Values estimated by a neural network for real and hypothetical materials

formula	symmetry	theory	predicted VBM–CBM gap [eV]
Ca3TeSe2	Immm	ML-G0W0 with spin-orbit coupling	3.2
rhombohedral Ra4Sr5Mn8GeO27	R-3m	ML-DFT-HSE06	3.6